Compound & Space group & Case & Theory & Remark & Result \\
\hline
Cs$_{3}$(O$_{2}$)I & P4/mmm & - & ML-HSE06 & - & predicted band gap 2.61 eV \\
P63mc BeO(11-20) on R-3c Cr2O3(0001) & - & - & ML-r2SCAN+rVV10 with HSE06 band edges & - & valence offset (film less substrate) -1.66 eV \\
Y$_{9}$Cd$_{3}$O$_{2}$ (10$\bar{1}$0) & P$\bar{3}$m1 & - & ML-r2SCAN+rVV10 & - & work function 3.47 eV \\
interface between Nb (110) and orthorhombic perovskite-type CaTiO$_{3}$ (100) & - & - & ML-r2SCAN+rVV10 with HSE06 band edges & - & electron barrier 0.00 eV \\
MgBe$_{2}$Se$_{3}$ & Fdd2 & magnesium self-interstitial & ML-HSE06 & further charges may be stable & transition level above valence band (0/-1) 3.46 eV \\
Mo$_{3}$Pb–amorphous SiO$_{2}$ interface & - & - & ML-r²SCAN & a learned potential made the glass; this method failed a lab check & effective work function 4.18 eV \\
MgNa$_{5}$Al$_{2}$ & I4/mmm & - & ML-r²SCAN & - & bulk modulus 16.5 GPa \\
YScO$_{3}$ (001) grown on TaRuSb (110) & - & - & ML-r2SCAN+rVV10 & this method failed a lab check & work of separation 2.46 J/m² \\